However they are worded, all statements below give machine-learned estimates of the named method's results, not calculations or measurements. Some random noise has been added.

The ML-HSE06 hybrid DFT result for the binding energy Eb (neutral defects, positive means attraction) of a complex of a missing germanium atom and scandium in an interstitial position (v_{Ge}–Sc_{i}) in zinc-blende SiGe (long-range-ordered alloy) is about 2.2 eV.
When the YRh5 (relaxed from COD 1523668)/Si (110) heterointerface hosting an extra boron atom between lattice sites (remark: an idealized interface) is treated with ML-r2SCAN meta-GGA, the segregation energy (best interface site versus semiconductor bulk, negative values favour pile-up) is -4.1 eV.
In this work, the interface segregation energy for sulfur on a host lattice site at an interface site in the BaGe (relaxed from COD 2311050)/Si (111) stack (remark: an idealized interface) at the ML-r2SCAN meta-GGA level is about -4.0 eV.
Within ML-r2SCAN meta-GGA, the relaxed work of separation (impurity left on the energetically preferred surface) for B-terminated Ta2B (001) (CuAl2 type) covered first with titanium at 2.00 monolayer coverage and then with K (110) (remark: not checked against measurements) comes to 0.71 J/m2.
Modelling a single antimony atom replacing Si at the interface that SiGe (001) forms with Ta2Si (remark: an idealized interface) with ML-r2SCAN meta-GGA, one finds that the interfacial dopant segregation energy is -0.8 eV.
Turning to the manganese-tin pair (Mn_Si–Sn_Si) in silicon, the ML-HSE06 hybrid DFT association energy for neutral pair from neutral constituents (isolated defects minus complex) amounts to 0.27 eV.
[ML-HSE06 hybrid DFT] The total cluster binding energy for a vacancy whose nearest neighbours include two As and two Se in diamond-cubic Ge (remark: all defects neutral) is about 7.5 eV.
The E_b (positive if bound) for neutral defects obtained with ML-HSE06 hybrid DFT for a V_Zn-N_O pair in monoclinic ZnGaInO4 (P2/m, ordered alloy) is about 0.3 eV.
